Neural-network predictions for real and hypothetical materials

ML-r2SCAN and r2SCAN+rVV10 run on AgDyS₂ (R3̄m) finished: electronic permittivity = 6.32
ML-optB86b-vdW run on Pb2PaVO6 (P21/c) finished: estimated band gap = 0.34 eV
ML-r2SCAN with HSE06 band edges run on Ti3Rh5 on GaAs(001) (remark: this method failed a lab check) finished: electron barrier = 0.60 eV
ML-HSE06 with spin–orbit coupling run on In₀.₈₁₂₅Ga₀.₁₈₇₅As/ZnTe heterojunction, strained to In₀.₁₂₅Al₀.₈₇₅Sb (001) (remark: this method failed a lab check) finished: hole barrier from the first layer into the second = 0.18 eV